Crystal	Symmetry	Theory	Remark	Result
orthorhombic RhAcSr$_2$Ba$_2$O$_8$	Pmm2	ML-r2SCAN	-	estimated band gap 0.2 eV
amorphous 55.8SnO$_2$–38.9SiO$_2$–5.3In$_2$O$_3$ (mol%)	-	ML-r2SCAN+rVV10	a learned potential made the glass	Young's modulus 92 GPa
rhombohedral MgAg$_2$GeSe$_4$(0001) surface	R$\bar{3}$m	ML-r2SCAN+rVV10	-	surface energy 0.5 J/m2
NaCd4CuAg2S8	Cc	ML-GW (G0W0 from r2SCAN)	-	estimated band gap 0.5 eV